Please note that all values here are machine-learned estimates of the indicated method's results, not actual calculations or measurements. Some random noise has been added.

ML-HSE06 puts the binding energy (cost of moving the two defects far apart, all species neutral) for the nearest-neighbour pair of the Co interstitial and N on the C sublattice in 4H-SiC at 1.49 eV.
The interface segregation energy (lowest-energy interface site minus semiconductor bulk site) for Bi on the Si sublattice at the interface of Lu (hcp) on Si(110) (remark: an idealized interface), according to ML-r2SCAN, is -1.86 eV.
With ML-HSE06, the pair binding energy (neutral charge states, negative if unbound) for W at a site normally held by Ge as a nearest neighbour of one Mn atom in an interstitial position in germanium is 2.1 eV.
[ML-r2SCAN] The relaxed work of separation for an interface holding 7.9e14 N atoms per square centimetre between Mo(110) and CaF2(111) (fluorite structure) (remark: not checked against measurements) is about 0.0 J/m².
For Rh(001) in contact with HfO2(100) (polar orthorhombic hafnia structure) across an interface containing Cl impurities at 1.1e15 cm⁻² (remark: this method failed a lab check: a work of adhesion's change between two substrates), the ML-r2SCAN+rVV10 relaxed film-substrate work of separation is about 0.9 J/m².
ML-r2SCAN predicts the segregation energy for one Ru atom in an interstitial position at the junction of YZn3 and Si(110) (remark: an idealized interface) to be -2.1 eV.
System: the Si_N substitutional defect immediately neighbouring the As_Al substitutional defect in AlN (P63mc); functional: ML-HSE06; binding energy (energy released when two neutral defects form a neutral pair): about 5.3 eV.
The ML-HSE06 data give the binding energy for the Pd_i defect paired with S at an interstitial site at nearest-neighbour distance in Si (remark: all defects neutral) as 0.9 eV.
Evaluating the relaxed work of separation (impurity left on the energetically preferred surface) for Ir(001) bonded to Ta2O5(110) (B-type pentoxide structure) with a sheet density of 1.2e15 C atoms per cm² in between (remark: not checked against measurements) with ML-r2SCAN gives 0.5 J/m2.
If you need the sequential binding energy (energy with which the preformed neutral cluster holds one further neutral interstitial) for a single Cr interstitial attached to a dopant-vacancy complex of composition SbV in silicon, ML-HSE06 gives 2.77 eV.
For an interstitial Zn atom at the boundary between Si(001) and a film of amorphous In0.9P0.1O1.6 (remark: an idealized interface; a learned potential made the glass), ML-r2SCAN gives the interface segregation energy (referenced to the dopant inside the semiconductor, negative if the best interface site attracts it) as about -1.8 eV.
The ML-r2SCAN+rVV10 work of separation for the interface between Mo(110) and aluminium diboride-type ScB2(10-11) containing N impurities at 1.2e15 cm⁻² (remark: this method has passed no lab check, and failed one on pairs that react) is 3.9 J/m2.
ML-HSE06 | Ag at an interstitial site adjacent to an extra N atom between lattice sites in Ge | pairing energy (isolated neutral defects minus neutral pair, positive if bound) | 1.7 eV
ML-HSE06 predicts the pair binding energy (energy of the isolated neutral defects minus that of the neutral pair) for quartz-type GeO2 containing Au on the Ge sublattice and Sc on the Ge sublattice as nearest neighbours to be about 1.23 eV.
Property: work of separation (relaxed separated slabs minus the joined interface, per unit area, with the impurity on its preferred side); system: Nb(110) bonded to MgTiO3(10-14) (ilmenite structure) with 8.0 atoms of B per square nanometre in between (remark: not checked against measurements); ML-r2SCAN value: about 1.0 J/m2.
